Properties predicted by machine learning for possibly hypothetical materials (not first-principles results).

CuNiO₂ [I4₁/amd] by ML-r2SCAN -> energy change from FM to the most stable non-FM ordering -101 meV per magnetic atom